# Predictions of a model fitted to DFT

Sb(0001)/PbF$_{2}$(111) stack / ML-r²SCAN+rVV10 (remark: this method failed a lab check) / work of separation (WoS): 0.3 J/m^2
R-3m PdCoO2(01-12) on R-3 NaBiO3(0001) / ML-r²SCAN+rVV10 with HSE06 band edges (remark: this method failed a lab check) / n-type SBH: -0.3 eV
junction between SiGe (25% Ge) and Si grown on Si$_{0.21875}$Ge$_{0.78125}$(001) / ML-HSE06+SOC (remark: this method failed a lab check) / ΔE$_{v}$ (Si$_{0.75}$Ge$_{0.25}$ relative to Si): 0.1 eV
YMnScMoO$_{6}$ (R3) / ML-DFT (r2SCAN) / estimated band gap: 0.7 eV
Cd0.625Mg0.375Te/Zn0.1875Cd0.6875Mg0.125Te on CdTe(001) / ML-HSE06+SOC (remark: this method failed a lab check) / ΔE$_{c}$ (Zn$_{0.1875}$Cd$_{0.6875}$Mg$_{0.125}$Te relative to Cd$_{0.625}$Mg$_{0.375}$Te): -0.2 eV
Y$_{2}$Lu$_{3}$Si$_{4}$ (Pnma) / ML-DFT (LDA) / estimated band gap: 0.0 eV
YZr4Cd4 (I4/m), neutral Cd vacancy, Cd-rich / ML-DFT (r2SCAN) / defect formation enthalpy ΔH$_{f}$: 1.7 eV
La$_{3}$SbO$_{7}$ (Cmcm), La_Sb + Sb_La antisite pair, charge: 0 / ML-DFT (r2SCAN) / energy cost of swapping two nearby atoms: 2.7 eV
KU$_{2}$Te$_{4}$ (P2$_{1}$/m) / ML-r²SCAN+rVV10 / incompressibility: 27 GPa
K$_{3}$Cu$_{2}$PaO$_{6}$ (P$\bar{3}$m1) / ML-DFT (r2SCAN) / effective mass (holes): 4 m₀
rhombohedral RbErO$_{2}$(10$\bar{1}$4) with a cubic AcH$_{2}$(110) overlayer / ML-r²SCAN+rVV10 with HSE06 band edges (remark: this method failed a lab check; 4f levels left out) / n-type SBH: 0.9 eV
Hf$_{3}$Mg$_{5}$Nb$_{3}$Sn$_{2}$Pd$_{12}$ (Cmme) / ML-DFT (r2SCAN) / Drude plasma energy ħΩ_p: 3.6 eV
LiGaSi$_{3}$O$_{8}$ (P$\bar{1}$) / ML-DFT (r2SCAN) / effective mass (holes): 9 m₀
AgPt$_{3}$Sb (I4mm) / ML-DFT (r2SCAN) / incompressibility: 170 GPa
LuAM (Lu$_{4}$Al$_{2}$O$_{9}$), (211) slab / ML-RPBE / adsorption energy of atomic nitrogen at the GGA-RPBE level: 1.0 eV
Ga$_{3}$BH$_{4}$C$_{2}$N (C2/c) / ML-G₀W₀@HSE06 with spin-orbit coupling / estimated band gap: 4.3 eV
SrHf$_{2}$N$_{3}$ (P6$_{3}$mc), (10$\bar{1}$3) slab / ML-DFT (r2SCAN) / electron work function: 2.6 eV
SrZnPF (P4/nmm), Mn$_{Zn}$ center / ML-DD-RSH-CAM (remark: further charges may be stable) / (1+/0) defect level above the top of the valence band: 0.2 eV
LiEr(SO$_{4}$)$_{2}$ (C2/m) / ML-DFT (r2SCAN) / effective mass (holes): 4 m₀
Y3Al3FeCo2Ge4 (Pc) / ML-DFT (PBEsol) / bulk resistivity at room temperature: 79 micro-ohm cm
amorphous LaSiTaO$_{x}$N$_{y}$ (La:Si:Ta = 53:37:10, O:N = 63:37) / an ML model of a learned potential / mass density ρ$_{m}$: 5.5 g/cm³
Zr2Pd (Fmmm), (117) surface / ML-DFT (r2SCAN) / electron work function: 3.9 eV
K$_{4}$PaU$_{3}$O$_{12}$ (Im$\bar{3}$m) / ML-r²SCAN+U / effective mass of electrons: 5 m₀
amorphous AlSiO$_{x}$N$_{y}$ (Al:Si = 69:31, O:N = 88:12) / ML-DFT (r2SCAN) (remark: a learned potential made the glass) / estimated gap with tail states: 3.7 eV